Approximate values from a learned model for known or invented materials.

Sr3BSb3 [Cmce], Si incorporated on the B sublattice | ML-r2SCAN+rVV10 with HSE06 band edges (remark: further charges may be stable) | (1-/0) defect level above the top of the valence band 0.54 eV
Al2GeTe [I-42d], Ge-on-Te antisite defect | ML-r2SCAN+rVV10 with HSE06 band edges (remark: further charges may be stable) | (1-/0) defect level above the top of the valence band 0.18 eV
Sr3Ta6Si4O26 [P-62m], Pt incorporated on the Ta sublattice | ML-r2SCAN with HSE06 band edges (remark: further charges may be stable) | (1-/0) defect level above the top of the valence band 1.64 eV
Ge [P63/mmc], substitutional B | ML-HSE (remark: further charges may be stable) | (1-/0) defect level above the top of the valence band 0.02 eV
ordered Sr0.5Ca0.5B2C2 [Pbcn], B interstitial | ML-HSE (remark: further charges may be stable) | (1-/0) defect level above the top of the valence band 1.03 eV
Ag2MgSiTeSe3 [Cm], N on Se's site | ML-r2SCAN+rVV10 with HSE06 band edges (remark: further charges may be stable) | (1-/0) defect level above the top of the valence band 0.10 eV
Zn2SiO4 [I-42d], N incorporated on the O sublattice | ML-r2SCAN with HSE06 band edges (remark: further charges may be stable) | (1-/0) defect level above the top of the valence band 3.12 eV
Ra3Nb4Sb2O18 [R-3], Sb monovacancy | ML-HSE (remark: further charges may be stable) | (1-/0) defect level above the top of the valence band 1.80 eV
Mg2SiS4 [Pnma], B incorporated on the Si sublattice | ML-r2SCAN with HSE06 band edges (remark: further charges may be stable) | (1-/0) defect level above the top of the valence band 0.86 eV
Al2SiO5 [P-1], Co incorporated on the Al sublattice | ML-r2SCAN with HSE06 band edges (remark: further charges may be stable) | (1-/0) defect level above the top of the valence band 3.35 eV
RbNa2GaO3 [Pmmn], N incorporated on the O sublattice | ML-DD-RSH-CAM (remark: further charges may be stable) | (1-/0) defect level above the top of the valence band 4.67 eV
K3TaTe3S [R3m], N on S's site | ML-HSE (remark: further charges may be stable) | (1-/0) defect level above the top of the valence band 0.70 eV
GeSeS [P21/c], N on S's site | ML-r2SCAN+rVV10 with HSE06 band edges (remark: further charges may be stable) | (1-/0) defect level above the top of the valence band 0.96 eV
Ga2AlP3 [Imm2], P-on-Ga antisite defect | ML-r2SCAN with HSE06 band edges (remark: further charges may be stable) | (1-/0) defect level above the top of the valence band 2.05 eV
CaSn(BO3)2 [R-3], Sb incorporated on the Sn sublattice | ML-HSE (remark: further charges may be stable) | (1-/0) defect level above the top of the valence band 4.35 eV
α-Ge3N4, Al incorporated on the Ge sublattice | ML-r2SCAN with HSE06 band edges (remark: further charges may be stable) | (1-/0) defect level above the top of the valence band 1.00 eV